Source of all values: a machine-learned model estimating the named method's output, not calculations or measurements. Some random noise has been added.

The table lists the surrogate r2SCAN relaxed separation work (lower of the values for leaving the impurity on the film or on the substrate) for A-type sesquioxide-type La2O3(0001) coated with Nb(110), with an amount of S equivalent to 0.42 ML at the boundary (remark: not checked against measurements) as about 0.29 J/m².
For the interfacial work of separation (both surfaces relaxed, impurity retained by the one that binds it more strongly) for Bi(0001) bonded to MnP-type NiSi(011) with O at 2.43 monolayer coverage in between (remark: this method has passed no lab check, and failed one on pairs that react), the surrogate r2SCAN+rVV10 value is 0.35 J/m².
The surrogate HSE06 complex binding energy (sum of the two neutral formation energies minus that of the neutral pair) for Cr at a site normally held by Si paired with a vacancy on the Si sublattice at nearest-neighbour distance in α-quartz SiO2 is 3.0 eV.
The entry for the interface between Cr(110) and rhombohedral oxyfluoride-type YOF(0001) containing B at 0.81 monolayer coverage (remark: not checked against measurements) records the surrogate r2SCAN relaxed interfacial work of separation as about 0.18 J/m².
For the attachment energy (one extra neutral interstitial joining a neutral cluster, positive if bound) of a single Li interstitial added to the vacancy-centred CV cluster in Ge, surrogate HSE06 yields 2.5 eV.
